Machine-learning estimates, not calculations

cubic La(111) with a cubic V₃Sn(111) overlayer by surrogate r2SCAN+rVV10 → work of separation W_sep 2.8 J m⁻²
trigonal La₂O₃(0001) with a hexagonal Hf₅Al₃N(0001) overlayer by surrogate r2SCAN+rVV10 (remark: this method failed a lab check: work of separation) → work of separation W_sep 1.95 J m⁻²
Ir(111) on a Si-terminated Ti₃SiC₂(0001) substrate by surrogate r2SCAN+rVV10 (remark: this method has passed no lab check, and failed one on pairs that react) → work of separation W_sep 4.93 J m⁻²
P21/c Pt5Se4(001) on Fm-3m Ag(110) by surrogate r2SCAN+rVV10 → work of separation W_sep 1.46 J m⁻²
cubic LaPb₃(100) with a cubic Nb₃Al₂C(100) overlayer by surrogate r2SCAN+rVV10 → work of separation W_sep 2.43 J m⁻²
hexagonal Ta₅N₆(0001) with a MAX-phase Zr₂InN(0001) overlayer by surrogate r2SCAN+rVV10 → work of separation W_sep 2.56 J m⁻²
Be(0001) on an YSi(111) substrate by surrogate r2SCAN+rVV10 (remark: this method has passed no lab check, and failed one on pairs that react) → work of separation W_sep 2.1 J m⁻²
hexagonal Zn(0001) with a cubic Nb₃Pt(110) overlayer by surrogate r2SCAN+rVV10 → work of separation W_sep 3.37 J m⁻²
MAX-phase Zr₂InN(0001) with an α-Ti₃SiC₂(0001) overlayer by surrogate r2SCAN+rVV10 → work of separation W_sep 4.48 J m⁻²
cubic ScPt(111) with a bcc W(100) overlayer by surrogate r2SCAN+rVV10 → work of separation W_sep 4.23 J m⁻²
CoAl(110) on Li-ended LiAlO2(101) (γ-LiAlO2 structure) by surrogate r2SCAN+rVV10 (remark: this method failed a lab check: a work of adhesion's change between two substrates) → work of separation W_sep 0.87 J m⁻²
hexagonal ScB₂(11-20) with a C15 YRh₂(100) overlayer by surrogate r2SCAN+rVV10 → work of separation W_sep 4.14 J m⁻²
Bi(0001) on a corundum-structured Al₂O₃(11−20) substrate by surrogate r2SCAN+rVV10 (remark: this method failed a lab check: a work of adhesion's change between two substrates) → work of separation W_sep 0.37 J m⁻²
hexagonal TaSi₂(0001) with a tetragonal MoO₂(101) overlayer by surrogate r2SCAN+rVV10 → work of separation W_sep 2.76 J m⁻²
orthorhombic Fe₃Al₂Si₄(021) with a fcc Pd(111) overlayer by surrogate r2SCAN+rVV10 → work of separation W_sep 4.48 J m⁻²
Pnma GdScO3(001) on F-43m BeS(110) by surrogate r2SCAN+rVV10 → work of separation W_sep 1.45 J m⁻²
P63/mmc Mg(10-10) on I4/mmm Nd2O2Te(103) by surrogate r2SCAN+rVV10 (remark: this method failed a lab check: work of separation) → work of separation W_sep 0.78 J m⁻²
cubic SnTe(100) with a hexagonal MoC(10-10) overlayer by surrogate r2SCAN+rVV10 (remark: this method failed a lab check: work of separation) → work of separation W_sep 1.25 J m⁻²
cubic BaZrO₃(110) with a fcc Cu(110) overlayer by surrogate r2SCAN+rVV10 (remark: this method failed a lab check: work of separation) → work of separation W_sep 1.33 J m⁻²
orthorhombic FeSe₂(010) with a tetragonal NbP(001) overlayer by surrogate r2SCAN+rVV10 (remark: this method failed a lab check: work of separation) → work of separation W_sep 2.61 J m⁻²
tetragonal TeO₂(100) with a rhombohedral NaInSe₂(01-12) overlayer by surrogate r2SCAN+rVV10 → work of separation W_sep 0.36 J m⁻²
orthorhombic Pt₃Ge₂(100) with a C15 ZrW₂(110) overlayer by surrogate r2SCAN+rVV10 → work of separation W_sep 5.07 J m⁻²
half-Heusler VFeSb(100) with a tetragonal ZnGa₂Se₄(001) overlayer by surrogate r2SCAN+rVV10 → work of separation W_sep 2.08 J m⁻²
c-BN(100) with an orthorhombic Si₂CN₄(100) overlayer by surrogate r2SCAN+rVV10 → work of separation W_sep 1.97 J m⁻²